Estimates from a network trained on simulations for materials that may not exist (not first-principles results)

| formula | symmetry | method | refractive index n (λ = 589 nm) |
|---|---|---|---|
| Cu4GeB4Se6S | P-4m2, tetragonal | ML-r2SCAN+rVV10 shifted to the HSE06 gap | 3.4 |
| Cs4Nb2OS10 | Pca21, orthorhombic | ML-r2SCAN+rVV10 shifted to the HSE06 gap | 2.3 |
| BaSmFeO4 | P212121, orthorhombic | ML-r2SCAN+U shifted to the HSE06 gap | 2.1 |
| DyInI3Br | P21/c, monoclinic | ML-r2SCAN+rVV10 shifted to the HSE06 gap | 2.3 |
| Cs3VO3S | P21/m, monoclinic | ML-r2SCAN shifted to the HSE06 gap | 1.9 |
| CaSbS2Br | Pnma, orthorhombic | ML-r2SCAN+rVV10 shifted to the HSE06 gap | 2.8 |
| Li5Ca2Cr20Pb3O40 | P1, triclinic | ML-r2SCAN shifted to the HSE06 gap | 2.2 |
| Cs2La2NpTe6 | P-421c, tetragonal | ML-r2SCAN+rVV10 shifted to the HSE06 gap | 2.8 |
| La3ZnAlS7 | P63, hexagonal | ML-r2SCAN shifted to the HSE06 gap | 2.5 |
| Cs2SrPuO6 | Fm-3m, cubic | ML-r2SCAN shifted to the HSE06 gap | 2.1 |
| Y2CoGe4O12 | Cmme, orthorhombic | ML-r2SCAN+U shifted to the HSE06 gap | 1.9 |
| Cr5W(PO4)6 | P1, triclinic | ML-r2SCAN+U shifted to the HSE06 gap | 1.9 |